- LaTe in Fm-3m, (110) surface: ML-r2SCAN+rVV10 work function 2.7 eV
- TaMo2O8 in C2/m: ML-r2SCAN+rVV10 predicted band gap 0.0 eV
- BaP2O6 in P-31m: ML-GW (G0W0@r2SCAN) predicted band gap 8.5 eV
- Mn2ZnCo2SnTe3Se3 in P1, temperature: 300: ML-r2SCAN mean lattice thermal conductivity with one isotope of each element at 300 K by the Boltzmann equation in r2SCAN 2.6 W/(m K)
- LaRh2 in Fd-3m: ML-r2SCAN shear modulus 46 GPa
- LuBO3 in R-3c, (01-12) surface: ML-r2SCAN surface energy 1.1 J/m2
- tetragonal In (110)/4H SiC (0001)B Schottky contact, coincidence cell 2: ML-r2SCAN+rVV10 with HSE06 band edges (remark: this method failed a lab check) electron barrier 1.6 eV
- Ba4Cr3CoRhAu2 in R-3m: ML-r2SCAN plasma frequency 1.8 eV
- cubic K2O (111)/orthorhombic ScAlN2 (010) [wurtzite (10-10)] interface: ML-r2SCAN+rVV10 with HSE06 band edges valence offset (film less substrate) -0.2 eV
- tetragonal Ca4Sb2O (001)/cubic In2O3 (100) interface: ML-r2SCAN+rVV10 with HSE06 band edges valence offset (film less substrate) 3.3 eV
- interface of Al0.1875Ga0.8125As0.75P0.25 with Zn0.75Mg0.25S0.375Se0.625 (substrate: GaAs(110)): ML-HSE06 + spin-orbit coupling (remark: this method failed a lab check) hole barrier from the first layer into the second 1.2 eV
- Nb4GaC2Sn in P-6m2, pair of Ga_Nb and Nb_Ga antisite defects, charge: 0: ML-r2SCAN energy to exchange two nearby atoms 3.5 eV